Learned estimates of DFT results (not simulated directly).

Crystal, Symmetry, Case, Functional, Remark, Result
hafnium(0001)/potassium bromide (110), -, -, ML-r2SCAN+rVV10, this method failed a lab check, work of separation (WoS) 0.6 J/m2
interface of lead hafnate with lead zirconate grown on NaNbO3(001), -, -, an ML model of a dielectric-dependent hybrid with spin–orbit coupling, this method failed a lab check, band offset CBM(second layer) − CBM(first layer) 0.1 eV
Pd(111) on Al-ended Ti2AlN(0001) (211 MAX structure), -, -, ML-r2SCAN+rVV10, this method failed a lab check, work of separation (WoS) 4.7 J/m2
"crystalline Os3V gate electrode on a-ZrO2, with 7 interfacial O atoms per nm²", -, -, ML-r2SCAN meta-GGA, a learned potential made the glass; this method failed a lab check, effective work function 5.0 eV
Ca4GePd5, "P4/mmm, #123", -, ML-r2SCAN meta-GGA, -, plasma frequency ωp 4.2 eV
Tb3Si2S8I, "C2/c, #15", -, ML-r2SCAN meta-GGA, -, average electron effective mass 1.5 mₑ
CsNa2LiO2, "Pnnm, #58", -, ML-r2SCAN meta-GGA, without LO-TO splitting, maximum zone-center phonon frequency (no LO-TO splitting) 534 cm^-1
V4GaC2Sb, "P-6m2, #187", -, ML-r2SCAN meta-GGA, -, shear modulus G 97 GPa
indium antimonide (110) [F-43m]/calcium stannate (0001) [R-3] interface, -, -, ML-r2SCAN+rVV10, this method failed a lab check, work of interfacial separation 0.3 J/m2
Zr3Pd gate electrode on a-Al2O3, -, -, ML-r2SCAN meta-GGA, a learned potential made the glass, work of adhesion Wad for rigid separation 3.3 J/m2
melt-quenched amorphous Si0.45Zn0.3P0.25O1.82, -, -, ML-r2SCAN+rVV10, a learned potential made the glass, mass density (ρ) 2.9 g/cm3
Ni11InGe24, "P2/m, #10", -, ML-r2SCAN meta-GGA, -, E_f -0.1 eV/atom
chromium(110)/lanthanum gallate (010), -, -, ML-r2SCAN+rVV10, this method failed a lab check, work of separation (WoS) 3.1 J/m2
RbNiMoO4F, "C2/c, #15", -, ML-r2SCAN meta-GGA, -, shear modulus G 27 GPa
I4/mcm BaTe2(101) on P-3m1 TiS2(0001), -, -, ML-r2SCAN+rVV10 with HSE06 band edges, -, band offset VBM(film) − VBM(substrate) 0.3 eV
Ir, "Fm-3m, #225", dilute solid solution of copper, ML-r2SCAN meta-GGA, -, enthalpy of dissolution of the solute from its elemental form 0.5 eV